Properties predicted by machine learning

With ML-r2SCAN+U and HSE06, we obtain for Ca2ZrPtO6 (P21/c) a total (electronic + ionic) dielectric constant of 17.7.

Calculations on Ba2Li3As3Se6S6 (C2/c) with ML-r2SCAN and r2SCAN+rVV10 yield a total (electronic + ionic) dielectric constant of 10.5.

With ML-r2SCAN+U and HSE06, we obtain for Co5Te4O14 (I-42m) a total (electronic + ionic) dielectric constant of 11.7.

Calculations on Li2TbNdTiO6 (P4/nmm) with ML-DFT (r2SCAN) yield a total (electronic + ionic) dielectric constant of 20.1.

Calculations on LaYGa2O6 (P4/mmm) with ML-hybrid DFT (HSE06) yield a total (electronic + ionic) dielectric constant of 50.8.

Calculations on Sm4GaCoTe6S3 (P21) with ML-r2SCAN and r2SCAN+rVV10 yield a total (electronic + ionic) dielectric constant of 19.3.

Calculations on CaGd2Al2O7 (P21/m) with ML-r2SCAN and HSE06 yield a total (electronic + ionic) dielectric constant of 20.1.

With ML-r2SCAN+U and HSE06, we obtain for Gd9BiO15 (P-1) a total (electronic + ionic) dielectric constant of 20.9.

Calculations on LaFe2CuWO8 (Pmma) with ML-PBEsol+U yield a total (electronic + ionic) dielectric constant of 34.1.

Calculations on AgSc5S8 (F-43m) with ML-r2SCAN and r2SCAN+rVV10 yield a total (electronic + ionic) dielectric constant of 14.1.

With ML-r2SCAN+U and HSE06, we obtain for Cs4U3Si4O17 (Cm) a total (electronic + ionic) dielectric constant of 10.6.

Calculations on BiTiNbO6 (P-31c) with ML-DFT (r2SCAN) yield a total (electronic + ionic) dielectric constant of 105.

With ML-r2SCANh, we obtain for Na7Ti12O28 (Pm) a total (electronic + ionic) dielectric constant of 31.0.

Calculations on Ba2Lu2O5 (C2/m) with ML-DFT (r2SCAN) yield a total (electronic + ionic) dielectric constant of 16.3.

With ML-r2SCAN and r2SCAN+rVV10, we obtain for silicon telluride (P1) a total (electronic + ionic) dielectric constant of 7.8.

With ML-r2SCAN and HSE06, we obtain for LiNbMoO6 (R3) a total (electronic + ionic) dielectric constant of 28.3.